Estimates, from a fitted model

# ML-estimated band gap [eV]; ML-estimated Debye temperature [K]; ML-estimated volume modulus [GPa]
Ta₂K₃PSe₁₁, 1.67, 152, 17.8
KAl₀.₂Te₁.₈O₆, 1.94, 369, 97
Cs2BaGe3Te8, 1.09, 125, 14.0
Sn₄SeI₆, 1.89, 127, 20.1
AlCsSe₂, 3.70, 137, 15.8
Ba₂Fe₀.₀₅Co₀.₉₅WO₆, 2.40, 362, 143
Ho₂EuTb₁₅O₂₇, 4.53, 395, 147
TbIn₁.₂Bi₁.₈S₆, 1.17, 228, 52
Nb₀.₃₃Ta₀.₆₇RhSn, 1.00, 310, 159
tetragonal LaNaO₂ (I4₁/amd), 5.22, 380, 80
Mn₂Ta₈Ba₃S₂₅, 0.98, 230, 52
HgCr₂Gd₂BaS₈, 1.50, 261, 67
In₄Ba₅Te₄Se₇, 1.84, 167, 33.4
CuAl₀.₁₉Ga₀.₈₁Te₂, 1.40, 227, 52
CuYEuS₃, 1.93, 282, 58
LaNaK₂F₆, 9.34, 315, 37.6
NaHo(WO4)2, 4.41, 329, 117
cubic TiTl₃NaTe₄ (P-43m), 1.10, 112, 19.2
Cr₀.₉Rh₀.₁GeTe₃, 0.35, 195, 34.2
TbRbTe₄, 0.93, 172, 29.8
AlLiZr₂S₆, 2.43, 334, 53
F₂S₅Zn₆, 2.89, 320, 65
HoLiTe₄Hg₂, 0.92, 145, 33.8
La₀.₄Nd₁.₆O₃, 4.91, 366, 133